Machine-learning estimates, not calculations

formula  theory  remark  work of separation [J/m²]
Cmcm FeAl6 (001)/I-42m V3S (101)  estimated r2SCAN+rVV10  -  3.14
Fm-3m LaSe (100)/Fm-3m SrSe (100)  estimated r2SCAN+rVV10  this method failed a lab check: work of separation  1.19
Cu3Au (111) on an Al-terminated Ta2AlC (0001) substrate  estimated r2SCAN+rVV10  this method has passed no lab check, and failed one on pairs that react  3.26
I-42m Cu2CdSiTe4 (001)/F-43m TbNiSb (100)  estimated r2SCAN+rVV10  -  1.34
Im-3m K (110)/P6_3/mmc Hf (10-10)  estimated r2SCAN+rVV10  -  0.92
I4/mmm NbPd3 (001)/Pm-3m Cu3Au (111)  estimated r2SCAN+rVV10  -  3.68
Pnma TiSi (210)/P2_1 HfZrO4 (001) [ferroelectric hafnia (100)]  estimated r2SCAN+rVV10  this method failed a lab check: work of separation  1.9
I4/mcm Fe2B (101)/P4_12_12 SiO2 (100)  estimated r2SCAN+rVV10  this method failed a lab check: work of separation  2.3
Pnma NiSi(001) on P6/mmm NbB2(0001)  estimated r2SCAN+rVV10  -  4.4
I-42d ZnSnSb2(110) on P-31m PbSb2O6(10-11)  estimated r2SCAN+rVV10  -  0.9
Fm-3m Al (110)/Pm-3n V3Sb (110)  estimated r2SCAN+rVV10  -  4.8
Pnma GdAlO3 (001)/Fm-3m RbI (110)  estimated r2SCAN+rVV10  -  0.37
P-31m Ta2N (0001)/P6/mmm SrPd5 (10-10)  estimated r2SCAN+rVV10  -  5.08
Pnnm Ti2Se(010) on P-3m1 CaMg2N2(0001)  estimated r2SCAN+rVV10  this method failed a lab check: work of separation  1.79
P-3m1 SiTe2 (0001)/I4/mmm Ca4As2O (001)  estimated r2SCAN+rVV10  this method failed a lab check: work of separation  0.62
Ru (0001) on a BaO-terminated BaTiO3 (001) substrate  estimated r2SCAN+rVV10  this method failed a lab check: a work of adhesion's change between two substrates  0.87
I4_1/amd YSi2 (001)/Pnma SrNbO3 (101)  estimated r2SCAN+rVV10  -  2.32
P6_3/mmc AlTi4N3 (0001)/Cmcm YGe (001)  estimated r2SCAN+rVV10  -  2.76
Ti(0001) on MoC(10−11) (tungsten carbide structure)  estimated r2SCAN+rVV10  this method has passed no lab check, and failed one on pairs that react  4.94
P4/mbm Nb3Si2 (100)/I4_1/a BaWO4 (101)  estimated r2SCAN+rVV10  this method failed a lab check: work of separation  1.3
F-43m GaSb (111)B/R3m Sb2TeSe2 (0001)  estimated r2SCAN+rVV10  -  0.24
I4/mmm CaO2 (001)/Aea2 Si2CN4 (100)  estimated r2SCAN+rVV10  -  1.34
P6_3/mmc MnAs (10-10)/Pm-3m YPd3 (100)  estimated r2SCAN+rVV10  -  2.44
P4/mmm MnIr(110) on I4/mmm WSi2(001)  estimated r2SCAN+rVV10  -  4.32